Estimated by a model fitted to DFT

[ML-predicted HSE06] monoclinic HfO2, In on the Hf sublattice directly beside an interstitial Fe atom (remark: shallow levels aren't counted): E(+2/+1) − E_VBM = 2.16 eV
[ML-estimated HSE06] rock-salt MgO, Zr substituting for Mg beside Ti at a Mg site (remark: shallow levels aren't counted): distance of the +2/+1 level below the conduction band = 1.94 eV
[ML-estimated r2SCAN] ZrO2, Ag_int in charge state 0, tetragonal: kinetic barrier to long-range diffusion = 1.38 eV
[estimated HSE06] rutile TiO2, single Cu atom replacing Ti as a nearest neighbour of the Mn-on-Ti substitution: neutral-state association energy = 0.67 eV